Estimated by a model fitted to DFT

Within estimated r2SCAN+rVV10, Cr(110) on TaB(111) (CrB structure) (remark: this method has passed no lab check, and failed one on pairs that react) is found to have a work of separation of 4.4 J/m². Pm-3m RuAl(110) on Fm-3m Mg2Si(110) was studied in estimated r2SCAN+rVV10 (remark: this method failed a lab check: work of separation), where its work of separation equals 2.7 J/m². Within estimated r2SCAN+rVV10, Im-3m K(100) on P-3m1 La2O3(01-11) (remark: this method failed a lab check: work of separation) is found to have a work of separation of 0.3 J/m². NbAs (103) deposited on Cu6Sn5 (001) was studied in estimated r2SCAN+rVV10, where its work of separation equals 1.7 J/m². Within estimated r2SCAN+rVV10, P-3m1 Sc2C(10-10) on I41/amd GdVO4(100) (remark: this method failed a lab check: work of separation) is found to have a work of separation of 2 J/m². Within estimated r2SCAN+rVV10, Nb5N6 (0001) deposited on ErMg (100) is found to have a work of separation of 3.2 J/m². Sr2TiO4 (110) deposited on AgAuF4 (101) was studied in estimated r2SCAN+rVV10, where its work of separation equals 1 J/m². Within estimated r2SCAN+rVV10, Nb4AlC3 (0001) deposited on HfMo2 (111) is found to have a work of separation of 5.7 J/m².